Machine-learning estimates, not calculations

{"formula": "InGaZnO4", "sg": "P2/m", "case": "O substituting for Zn and the Ga monovacancy on neighbouring sites, an ordered alloy", "xc": "ML-HSE06", "remark": "shallow levels aren't counted", "ε(-2/-3) − E_V [eV]": 2.62}
{"formula": "zinc-blende ZnS", "case": "complex of a N atom occupying a S site and Na replacing a Zn atom", "xc": "estimated HSE06", "remark": "shallow levels aren't counted", "transition level above valence band (-1/-2) [eV]": 1.19}